Estimated by a model fitted to DFT

When a film of B1 neodymium monotelluride (100) on cubic HoTl(111) is calculated with ML-predicted r2SCAN+rVV10, the work per unit area to separate the interface into two free surfaces is 1.25 J/m2.

We ran ML-predicted r2SCAN+rVV10 on a film of NaCl-type PaAs(100) on hexagonal cadmium sulfide (10-10) (remark: this method failed a lab check: work of separation) and found that its work per unit area to separate the interface into two free surfaces is 1.06 J/m2.